Neural-network predictions for real and hypothetical materials:

ML-r²SCAN run on Ga2InTiCu (I-4m2) finished: visible light transmittance of a 10 nm film = 19.4 %
ML-r²SCAN run on Ga2Nb4NiPd (P4/mmm) finished: Young's modulus E = 133 GPa
ML-r²SCAN run on BeAl6O10 (Cm) finished: average acoustic velocity = 6.74 km s⁻¹
ML-r2SCAN with HSE06 band edges run on 6H-SiC(000-1)–Ni4B3 interface (remark: this method failed a lab check) finished: Φ_Bp = 1.95 eV
ML-r²SCAN run on Ga8Al4Sc3N15 (I4/m) finished: crystal binding energy relative to isolated atoms = 5.00 eV per atom
ML-r2SCAN+rVV10 run on monoclinic Cu6Sn5(001)/hexagonal Nb3Te4(10-10) finished: contact potential difference = 0.81 eV
ML-r2SCAN+rVV10 run on orthorhombic Sr2In2O5(100)/hexagonal MoTe2(0001) finished: shortest interatomic distance across the interface = 2.65 angstrom
ML-r2SCAN+rVV10 run on Y6ScCs2O3I15 (P-31c) finished: E_form (SOC) = -2.09 eV per atom
ML-r²SCAN run on Y4CoSb (P21/m) finished: density of states at the Fermi level = 0.489 per eV per atom
ML-r²SCAN run on Sn2Au4LaCa (P4/mmm) finished: Im ε_inter at ħω = 0.75 eV = 57
ML-r²SCAN run on TiNPdGa (I-4m2) finished: reflectance at a wavelength of 450 nm = 46.9 %
ML-r2SCAN+U run on CaMgO2 (C2/m) finished: vibrational free energy at 200 K = 55.7 meV per atom